Rough figures, taken from calculations and perturbed at random

{"formula": "wurtzite gallium nitride", "sg": "#186", "case": "C–Sc complex (C_N–Sc_Ga)", "xc": "approximate HSE06", "remark": "the host may rearrange around C_N(+3)", "E_bind (energy cost of separating the pair) for C_N³⁺ + Sc_Ga⁰ -> (C_N-Sc_Ga)³⁺ [eV]": 0.47}